- beryllium sulfide (110) with a tantalum borate (110) overlayer: ML-r2SCAN+rVV10 with HSE06 band edges valence offset (film less substrate) -2.63 eV
- sodium nitrate (10-11) with a hexagonal silicon nitride (11-20) overlayer: ML-r2SCAN+rVV10 with HSE06 band edges valence offset (film less substrate) 1.70 eV
- F-43m BAs(110) on R-3m MgCN2(01-12): ML-r2SCAN+rVV10 with HSE06 band edges valence offset (film less substrate) 2.62 eV
- chromia(10-11) with a magnesium metavanadate (10-1) overlayer: ML-r2SCAN+rVV10 with HSE06 band edges valence offset (film less substrate) -1.26 eV
- Fm-3m KCl(100) on P-3m1 CaMg2Bi2(0001): ML-r2SCAN+rVV10 with HSE06 band edges valence offset (film less substrate) -5.55 eV
- Fm-3m Mg2Sn(111) on P2/c NiWO4(010): ML-r2SCAN+rVV10 with HSE06 band edges valence offset (film less substrate) 3.64 eV
- Ga2AsP(100) [zincblende (110)] with a strontium fluoride (111) overlayer: ML-r2SCAN+rVV10 with HSE06 band edges valence offset (film less substrate) -5.69 eV
- cadmium cyanamide (01-12) with a holmium oxide (110) overlayer: ML-r2SCAN+rVV10 with HSE06 band edges (remark: 4f levels left out) valence offset (film less substrate) -1.19 eV
- P-4m2 InGaAs2(100) [zincblende (110)] on F-43m BeTe(110): ML-r2SCAN+rVV10 with HSE06 band edges valence offset (film less substrate) 0.38 eV
- lanthanum stannate (100) with a silicon(110) overlayer: ML-r2SCAN+rVV10 with HSE06 band edges valence offset (film less substrate) 3.01 eV
- yttrium platinum antimonide (110) with a lithium antimonide (110) overlayer: ML-r2SCAN+rVV10 with HSE06 band edges valence offset (film less substrate) -0.68 eV
- indium niobate (110) with a CaMg2Sb2(0001) overlayer, lattice match 2: ML-r2SCAN+rVV10 with HSE06 band edges valence offset (film less substrate) 3.99 eV
- silicon(100) with a lead metaantimonate (10-12) overlayer, lattice match 3: ML-r2SCAN+rVV10 with HSE06 band edges valence offset (film less substrate) -2.21 eV
- cobalt(II) fluoride (100) with a sodium chloride (110) overlayer: ML-r2SCAN+rVV10 with HSE06 band edges valence offset (film less substrate) -0.77 eV
- rhombohedral barium titanate (11-20) with a sodium chloride (100) overlayer: ML-r2SCAN+rVV10 with HSE06 band edges valence offset (film less substrate) -0.64 eV
- Pm-3m TlBr(110) on P42/mbc SeO2(100): ML-r2SCAN+rVV10 with HSE06 band edges valence offset (film less substrate) 3.44 eV